Learned estimates of DFT results for materials that may not exist.

Ir$_{3}$Ru (2 1 1) (space group Pm$\bar{3}$m, cubic) was studied in ML-r²SCAN, where its NH$_{3}$ adsorption energy (r2SCAN) equals -1.24 eV.
Within ML-RPBE, La$_{4}$CoCu$_{3}$ (1 1 $\bar{1}$) (space group Pm, monoclinic) is found to have a ΔE_H (RPBE) of -0.67 eV.
CuAl2-type iron distannide (1 1 0) was studied in ML-r²SCAN, where its OH adsorption energy (r2SCAN) equals -0.35 eV.
Y$_{2}$ZnPt (0 1 0) (space group Pnma, orthorhombic) was studied in ML-RPBE, where its ΔE_S (RPBE) equals -3.13 eV.